crystalline RuTc on amorphous ZrO2 / ML-DFT (r2SCAN) (remark: a learned potential made the glass; this method failed a lab check) / effective work function 4.35 eV
crystalline Ta3Pb on amorphous HfO2 / ML-DFT (r2SCAN) (remark: a learned potential made the glass; this method failed a lab check) / effective work function 3.80 eV
Sr3Nb on amorphous SiO2 / ML-DFT (r2SCAN) (remark: a learned potential made the glass; this method failed a lab check) / effective work function 2.89 eV
Cu3Si on amorphous Al2O3 / ML-DFT (r2SCAN) (remark: a learned potential made the glass; this method failed a lab check) / effective work function 4.21 eV
film of ZnBi on a-Al₂O₃ / ML-DFT (r2SCAN) (remark: a learned potential made the glass; this method failed a lab check) / effective work function 4.14 eV
PbTi on amorphous SiO2 / ML-DFT (r2SCAN) (remark: a learned potential made the glass; this method failed a lab check) / effective work function 4.14 eV
crystalline HfTiC2 on amorphous HfSiO4 / ML-DFT (r2SCAN) (remark: a learned potential made the glass; this method failed a lab check) / effective work function 4.87 eV
film of crystalline Zr₃HfC₄ on a-Al₂O₃, with 2 O/nm² at the interface / ML-DFT (r2SCAN) (remark: a learned potential made the glass; this method failed a lab check) / effective work function 3.55 eV
film of crystalline ZnN on a-Al₂O₃, with 4.5 O/nm² at the interface / ML-DFT (r2SCAN) (remark: a learned potential made the glass; this method failed a lab check) / effective work function 5.05 eV
film of crystalline Ti₃Hf on a-Al₂O₃, with 7 O/nm² at the interface / ML-DFT (r2SCAN) (remark: a learned potential made the glass; this method failed a lab check) / effective work function 3.47 eV
Au3Si on amorphous ZrO2 with 4.5 O/nm² between them / ML-DFT (r2SCAN) (remark: a learned potential made the glass; this method failed a lab check) / effective work function 4.85 eV
film of GaPt on a-Al₂O₃, with 2 O/nm² at the interface / ML-DFT (r2SCAN) (remark: a learned potential made the glass; this method failed a lab check) / effective work function 4.87 eV